Surrogate-model predictions

We ran estimated r2SCAN+rVV10 on an YPd₃(111) [Pm3̄m]/TaN(101̄0) [P6̄2m] junction and found that its work of separation is 4.16 J/m².
We ran estimated r2SCAN+rVV10 on a BiCuS₂(001) [Pnma]/Ba₂ZrO₄(001) [I4/mmm] junction and found that its work of separation is 0.62 J/m².
We ran estimated r2SCAN+rVV10 on a NbTe₄(110) [P4/mcc]/Ti₂InN(101̄0) [P6₃/mmc] junction and found that its work of separation is 0.98 J/m².
When Cmcm ScGe(010) on Fd-3m TiW(111) [bcc (111)] is calculated with estimated r2SCAN+rVV10, the work of separation is 3.21 J/m².
When I4/mcm V5Si3(110) on P6/mmm YB2(11-20) is calculated with estimated r2SCAN+rVV10, the work of separation is 3.45 J/m².
We ran estimated r2SCAN+rVV10 on a TaS₂(0001) [P6₃/mmc]/Pb₂ZrTiO₆(100) [I4mm] [perovskite (110)] junction (remark: this method failed a lab check: work of separation) and found that its work of separation is 0.56 J/m².
We ran estimated r2SCAN+rVV10 on Im-3m Nb(110) on I41/amd HfSiO4(101) (remark: this method failed a lab check: work of separation) and found that its work of separation is 2.03 J/m².
When a PrMg(110) [Pm3̄m]/SrNb₂O₆(010) [P2₁/c] junction is calculated with estimated r2SCAN+rVV10 (remark: this method failed a lab check: work of separation), the work of separation is 1.67 J/m².